Estimated by a model fitted to DFT

| crystal | method | remark | work of separation [J/m²] |
|---|---|---|---|
| TmTl(111) (Pm-3m)/Mo(110) (Im-3m) | ML-estimated r2SCAN+rVV10 | - | 3 |
| LaCu2(10-10) (P6/mmm)/RbSmO2(10-14) (R-3m) | ML-estimated r2SCAN+rVV10 | this method failed a lab check: work of separation | 1 |
| P21/m Nb2Se3(10-1) on Fd-3m Ge(110) | ML-estimated r2SCAN+rVV10 | this method failed a lab check: work of separation | 0.9 |
| Al(111) (Fm-3m)/UO3(110) (Pm-3m) | ML-estimated r2SCAN+rVV10 | this method failed a lab check: work of separation | 1.7 |
| Li2Se(111) (Fm-3m)/YOF(0001) (R-3m) | ML-estimated r2SCAN+rVV10 | - | 0.3 |
| P4/nmm BaHI(001) on Ia-3 In2O3(100) | ML-estimated r2SCAN+rVV10 | - | 0.6 |
| Ti3AlN(110) (Pm-3m)/InS(010) (Pnnm) | ML-estimated r2SCAN+rVV10 | this method failed a lab check: work of separation | 3.3 |
| YSi2(001) (I41/amd)/Ti8C5(01-12) (R-3m) | ML-estimated r2SCAN+rVV10 | - | 2.9 |